# Predictions of a model fitted to DFT for materials that may not exist (not first-principles results)

Calculations on a solid solution of gallium in copper at a temperature of 700 K with ML-DFT-r2SCAN yield a grain boundary segregation free energy of -0.22 eV.
With ML-DFT-r2SCAN, we obtain for a solid solution of boron in cobalt at a temperature of 500 K a grain boundary segregation free energy of -1.48 eV.
With ML-DFT-r2SCAN, we obtain for a solid solution of tantalum in tungsten at a temperature of 600 K a grain boundary segregation free energy of -0.22 eV.
With ML-DFT-r2SCAN, we obtain for Ti in Pd at 700 K a grain boundary segregation free energy of -0.01 eV.